Estimated by a model fitted to DFT

With ML-estimated HSE06, we obtain for a complex of C on the O site and a Si_Al substitution in rhombohedral LaAlO3 (remark: shallow levels aren't counted) a position of the 0/-1 level above the VBM of 3.26 eV.

With ML-HSE06, we obtain for nitrogen in place of one arsenic atom next to strontium replacing an indium atom in CuAu-I ordered InGaAs2 (P-4m2) (an ordered alloy) a reaction energy gain for N_As(0) + Sr_In(-1) → N_As–Sr_In(-1) of 0.79 eV.